ML-r2SCAN and r2SCAN+rVV10 gives Ag2Sc2Se8SnSr3 in Cmcm a birefringence Δn of 0.174.